formula	symmetry	theory	remark	result
LiTiPdO4	C2/m	ML-r2SCAN+U+rVV10	-	bulk modulus 128 GPa
BaEr2ZnO5	Pnma	ML-HSE06	4f levels left out	estimated band gap 4.76 eV
a-Te72S11Sb10Si7	-	ML-r2SCAN+rVV10	a learned potential made the glass	Young's modulus 18.7 GPa
Y2GaSi3	Pmmn	ML-PBEsol	-	phonon-limited resistivity at 300 K 25.8 μΩ cm